* cubic calcium sulfide (100)/tetragonal SmSF (001) stack, lattice match 2: ML-r2SCAN+rVV10 with HSE06 band edges (remark: 4f levels left out) VBO (film relative to the substrate) 0.53 eV
* P-3m1 La2O3(0001) on Pm-3m BaSnO3(100): ML-r2SCAN+rVV10 with HSE06 band edges VBO (film relative to the substrate) 0.59 eV
* R-3m RbErO2(0001) on Pa-3 RuSe2(100): ML-r2SCAN+rVV10 with HSE06 band edges (remark: 4f levels left out) VBO (film relative to the substrate) 0.58 eV
* Pm-3m CsPbBr3(100) on I41/a CaMoO4(001): ML-r2SCAN+rVV10 with HSE06 band edges VBO (film relative to the substrate) 3.41 eV
* P-4m2 AlInP2(001) [zincblende (100)] on I4/mmm Ca4As2O(001): ML-r2SCAN+rVV10 with HSE06 band edges VBO (film relative to the substrate) -0.33 eV
* Fdd2 Sr3As4(010) on P-3m1 MgCl2(0001): ML-r2SCAN+rVV10 with HSE06 band edges VBO (film relative to the substrate) 5.68 eV
* tetragonal zinc gallium telluride (100)/hexagonal tungsten disulfide (0001) stack: ML-r2SCAN+rVV10 with HSE06 band edges VBO (film relative to the substrate) -0.43 eV
* R-3m RbSmS2(0001) on R-3 ZnPtF6(01-12): ML-r2SCAN+rVV10 with HSE06 band edges (remark: 4f levels left out) VBO (film relative to the substrate) 3.34 eV
* Fm-3m SnTe(111) on I41/amd ScPO4(100): ML-r2SCAN+rVV10 with HSE06 band edges VBO (film relative to the substrate) 4.99 eV
* rhombohedral molybdenum disulfide (0001)/tetragonal copper gallium sulfide (110) stack: ML-r2SCAN+rVV10 with HSE06 band edges VBO (film relative to the substrate) 0.31 eV
* tetragonal Si3Ge (112) [diamond structure (110)]/orthorhombic nickel ferrite (100) [spinel (110)] stack: ML-r2SCAN+rVV10 with HSE06 band edges VBO (film relative to the substrate) 1.34 eV
* rhombohedral Ba2NF (10-11)/monoclinic Zn3Mo2O9 (001) stack: ML-r2SCAN+rVV10 with HSE06 band edges VBO (film relative to the substrate) 2.97 eV
* trigonal SrGeTeO6 (11-20)/rhombohedral NaErS2 (10-14) stack: ML-r2SCAN+rVV10 with HSE06 band edges (remark: 4f levels left out) VBO (film relative to the substrate) -2.52 eV
* rhombohedral Ba2PCl (10-14)/cubic barium stannate (110) stack: ML-r2SCAN+rVV10 with HSE06 band edges VBO (film relative to the substrate) 2.63 eV
* I41/a BaWO4(101) on Fm-3m YN(100): ML-r2SCAN+rVV10 with HSE06 band edges VBO (film relative to the substrate) -3.95 eV
* C2/m AlNbO4(001) on I-42d AgInTe2(001): ML-r2SCAN+rVV10 with HSE06 band edges VBO (film relative to the substrate) -3.05 eV